{"formula": "Sn2P2S", "sg": "Ibam", "case": "at 300 K", "xc": "ML-r²SCAN+rVV10", "lattice thermal conductivity (c) [W/(m K)]": 4.8}